## amorphous 27.4Nb<sub>2</sub>O<sub>5</sub>–38.2HfO<sub>2</sub>–34.4SnO<sub>2</sub> (mol%)
ML-r²SCAN with HSE06's shift results
remark: a learned potential made the glass; this method failed a lab check
estimated Tauc gap: 4.12 eV

## InTaO<sub>4</sub>(−111) with an Ag(111) overlayer
ML-r²SCAN+rVV10 results
remark: this method failed a lab check
work of separation: 0.85 J/m²

## S<sub>4</sub>Sc<sub>2</sub>Zn thiospinel, N<sub>S</sub>, in the growth that favours it most
ML-r²SCAN with HSE06 band edges results
remark: further charges may be stable
formation energy with Fermi level in mid gap: 2.15 eV

## O<sub>5</sub>Ti<sub>2</sub>Zr (C2/m), (0 0 1)-oriented surface
ML-RPBE results
adsorption energy of H by RPBE: 0.07 eV

## K<sub>2</sub>O<sub>12</sub>Sb<sub>2</sub>UW (Pmc2<sub>1</sub>)
ML-r²SCAN results
energy of formation: -2.27 eV/atom

## Ba<sub>8</sub>IrO<sub>48</sub>Ta<sub>15</sub> (P1)
ML-PBE0 results
energy of formation: -2.97 eV/atom

## LaAl0.75Sc0.25O3/KTa0.5Nb0.5O3 on SrTiO3(001)
an ML model of a dielectric-dependent hybrid+SOC results
remark: this method failed a lab check
hole barrier from the first layer into the second: 0.07 eV

## tetragonal Ta<sub>2</sub>Se(001) with a cubic Ni(111) overlayer
ML-r²SCAN+rVV10 results
remark: this method failed a lab check
work of separation: 1.37 J/m²

## Ba<sub>3</sub>Ca<sub>5</sub>Mo<sub>8</sub>O<sub>24</sub> (P222)
ML-r²SCAN+U results
mean electron mass: 2.12 m_e

## P4mm PbTiO3(100) on Fm-3m NaCl(100)
ML-r²SCAN+rVV10 with HSE06 band edges results
valence offset (film less substrate): 1.29 eV

## Au<sub>6</sub>CaSb<sub>2</sub> (C2/m)
ML-HSE06 results
estimated band gap: 0.00 eV

## baddeleyite-type ZrO<sub>2</sub>(001) with a Cd(0001) overlayer
ML-r²SCAN+rVV10 results
remark: this method failed a lab check
work of separation: 0.56 J/m²

## GaAg–a-ZrO<sub>2</sub> interface
ML-r²SCAN results
remark: a learned potential made the glass; this method failed a lab check
effective work function: 3.95 eV

## amorphous 94.7TiO<sub>2</sub>–5.3Nb<sub>2</sub>O<sub>5</sub> (mol%)
ML-r²SCAN with HSE06's shift results
remark: a learned potential made the glass; this method failed a lab check
estimated Tauc gap: 3.99 eV

## tetragonal AlInP<sub>2</sub>(100) [zincblende (110)] with a hexagonal WSe<sub>2</sub>(0001) overlayer
ML-r²SCAN+rVV10 results
remark: this method failed a lab check
work of separation: 0.25 J/m²

## B<sub>2</sub>Co<sub>2</sub>Zr (I4/mmm), (1 1 2)-oriented surface
ML-RPBE results
adsorption energy of H by RPBE: -0.65 eV

## erbium hafnate (Fd-3m)
ML-r²SCAN, quasi-harmonic to first order results
mean linear thermal expansion at 300 K by r2SCAN: 11.1 10⁻⁶/K

## Nd3HoO6 (R-3)
ML-r²SCAN results
shear modulus: 54 GPa

## As<sub>14</sub>Bi<sub>10</sub>O<sub>35</sub> (P1)
ML-r²SCAN results
static permittivity: 20.1

## amorphous Ge<sub>36</sub>Ga<sub>16</sub>Sb<sub>4</sub>S<sub>44</sub>
an ML model of a learned potential results
density: 3.86 g/cm³

## C<sub>4</sub>H<sub>4</sub>Al<sub>2</sub>Br<sub>6</sub>Ni<sub>2</sub> (P2<sub>1</sub>/c)
ML-r²SCAN+rVV10 results
energy of formation: -0.55 eV/atom

## ordered Rb0.5K0.5CoBr4 (P1, no. 1)
ML-r²SCAN+U+rVV10 results
estimated band gap: 1.20 eV

## amorphous As<sub>29</sub>Ga<sub>9</sub>Se<sub>55</sub>Te<sub>7</sub>
ML-HSE06 results
remark: a learned potential made the glass
estimated gap without tail states: 1.96 eV

## interface of GaAs with In<sub>0.1875</sub>Al<sub>0.75</sub>Ga<sub>0.0625</sub>As<sub>0.6875</sub>Sb<sub>0.3125</sub>, (001) orientation, at the in-plane lattice constant of In<sub>0.375</sub>Ga<sub>0.625</sub>As
ML-HSE06+SOC results
remark: this method failed a lab check
hole barrier from the first layer into the second: 0.08 eV

## amorphous Al55Ba41Hf4 oxide
ML-r²SCAN+rVV10 results
remark: a learned potential made the glass
density: 4.46 g/cm³

## BaLi<sub>2</sub>S<sub>2</sub> (P4)
ML-r²SCAN results
hole mass: 1.26 m_e

## Ta<sub>2</sub>Se contact to single-layer GaSe
ML-r²SCAN+rVV10 results
unrelaxed work of separation: 0.28 J/m²

## Sm2Zn2Ni (P4/mbm)
ML-PBEsol results
phonon-limited resistivity at 300 K: 66 μΩ cm

## Pt4Al (I4/m), (321) surface
ML-r²SCAN results
work function: 5.23 eV

## N8H18Cl4Si2 (P2)
ML-r²SCAN+rVV10 results
hole mass: 5.8 m_e

## MgRhSi (P-62m)
ML-r²SCAN results
estimated band gap: 0.00 eV

## WC-type ruthenium monocarbide, (21-30)-oriented surface
ML-r²SCAN results
surface energy: 2.97 J/m2